Estimates for ideal, clean interfaces

At the surrogate r2SCAN+rVV10 level, an orthorhombic LaRh(001)/fcc Ag(111) junction shows a work of interfacial separation of 1.9 J m-2.

According to surrogate r2SCAN+rVV10, a rhombohedral Ti5Al2C3(0001)/tetragonal MoSi2(101) junction has a work of interfacial separation of 4.21 J m-2.

According to surrogate r2SCAN+rVV10, a monoclinic Ta2Se3(10-1)/monoclinic Ba3P14(010) junction (remark: this method failed a lab check: work of separation) has a work of interfacial separation of 0.57 J m-2.

At the surrogate r2SCAN+rVV10 level, a fcc Pd(100)/hexagonal Ru2B3(10-11) junction shows a work of interfacial separation of 4.5 J m-2.

At the surrogate r2SCAN+rVV10 level, a Li(110) coating on NiSi(210) (remark: this method has passed no lab check, and failed one on pairs that react) shows a work of separation (WoS) of 2.4 J m-2.

According to surrogate r2SCAN+rVV10, a hexagonal Co(10-11)/hexagonal MgB2(10-11) junction has a work of interfacial separation of 3.51 J m-2.

According to surrogate r2SCAN+rVV10, a cubic Mo3Ga(110)/orthorhombic Ag2BaSnSe4(001) junction (remark: this method failed a lab check: work of separation) has a work of interfacial separation of 2.62 J m-2.

According to surrogate r2SCAN+rVV10, Ca(001) on PbO(001) (litharge structure) (remark: this method failed a lab check: a work of adhesion's change between two substrates) has a work of separation (WoS) of 0.46 J m-2.

At the surrogate r2SCAN+rVV10 level, a hexagonal Zr(10-11)/orthorhombic ThS2(100) junction (remark: this method failed a lab check: work of separation) shows a work of interfacial separation of 2.3 J m-2.

According to surrogate r2SCAN+rVV10, a trigonal Sb2Te(0001)/tetragonal PdHg(101) junction has a work of interfacial separation of 1 J m-2.

According to surrogate r2SCAN+rVV10, Co(0001) on RuB2(210) (ruthenium diboride structure) (remark: this method has passed no lab check, and failed one on pairs that react) has a work of separation (WoS) of 3.87 J m-2.

At the surrogate r2SCAN+rVV10 level, a MAX-phase Ti2GaN(0001)/tetragonal SnO(001) junction (remark: this method failed a lab check: work of separation) shows a work of interfacial separation of 1.77 J m-2.

At the surrogate r2SCAN+rVV10 level, a fcc Au(110)/cubic BaS(100) junction (remark: this method failed a lab check: work of separation) shows a work of interfacial separation of 0.93 J m-2.

At the surrogate r2SCAN+rVV10 level, R-3m Ge4As2Te7(0001) on R-3 ScCl3(0001) shows a work of interfacial separation of 0.19 J m-2.

According to surrogate r2SCAN+rVV10, Pm-3m ScAl3(110) on Pm-3m LaB6(111) has a work of interfacial separation of 1.71 J m-2.

According to surrogate r2SCAN+rVV10, a body-centered tetragonal In(001)/rhombohedral Ca2PI(0001) junction (remark: this method failed a lab check: work of separation) has a work of interfacial separation of 0.21 J m-2.

According to surrogate r2SCAN+rVV10, a Pu2C3-type Y2C3(100)/orthorhombic CaAg(001) junction has a work of interfacial separation of 1.6 J m-2.

At the surrogate r2SCAN+rVV10 level, Pm-3m BaNbO3(110) on P42/mnm MnO2(110) (remark: this method failed a lab check: work of separation) shows a work of interfacial separation of 1.68 J m-2.

According to surrogate r2SCAN+rVV10, a fcc Pd(110)/orthorhombic TiSi(110) junction has a work of interfacial separation of 3.94 J m-2.

At the surrogate r2SCAN+rVV10 level, a L12 VIr3(100)/hexagonal Tc(10-10) junction shows a work of interfacial separation of 6.2 J m-2.

According to surrogate r2SCAN+rVV10, a hexagonal NiSb(0001)/trigonal La2O3(01-11) junction (remark: this method failed a lab check: work of separation) has a work of interfacial separation of 1.86 J m-2.

According to surrogate r2SCAN+rVV10, a cubic NiAl(110)/orthorhombic CsO(011) junction (remark: this method failed a lab check: work of separation) has a work of interfacial separation of 0.48 J m-2.

At the surrogate r2SCAN+rVV10 level, a Ni(001) coating on TaN-terminated Ta2N(11−21) (remark: this method has passed no lab check, and failed one on pairs that react) shows a work of separation (WoS) of 4.82 J m-2.

At the surrogate r2SCAN+rVV10 level, a hcp Os(10-10)/cubic TaC(100) junction shows a work of interfacial separation of 3.85 J m-2.

At the surrogate r2SCAN+rVV10 level, a cubic ScPt(111)/cubic ZrRu(111) junction shows a work of interfacial separation of 4.72 J m-2.

At the surrogate r2SCAN+rVV10 level, a trigonal Ta2C(0001)/C15 YNi2(100) junction shows a work of interfacial separation of 4.12 J m-2.

At the surrogate r2SCAN+rVV10 level, an orthorhombic IrGe(001)/wurtzite-derived Zn2PN3(100) junction (remark: this method failed a lab check: work of separation) shows a work of interfacial separation of 1.71 J m-2.

At the surrogate r2SCAN+rVV10 level, a CuPd(110) coating on Y-terminated YB2(11−21) (remark: this method has passed no lab check, and failed one on pairs that react) shows a work of separation (WoS) of 2.91 J m-2.

At the surrogate r2SCAN+rVV10 level, a trigonal SrMg2Sb2(0001)/hexagonal CdS(0001)B junction shows a work of interfacial separation of 1.02 J m-2.

According to surrogate r2SCAN+rVV10, a RuAl(110) coating on Sn-terminated SrSnO3(010) (remark: this method failed a lab check: a work of adhesion's change between two substrates) has a work of separation (WoS) of 2.43 J m-2.

At the surrogate r2SCAN+rVV10 level, a rhombohedral TlBiS2(10-14)/rhombohedral B6As(10-11) junction shows a work of interfacial separation of 1.4 J m-2.

According to surrogate r2SCAN+rVV10, Pm-3m CoAl(100) on P63cm GdInO3(10-10) (remark: this method failed a lab check: work of separation) has a work of interfacial separation of 2.74 J m-2.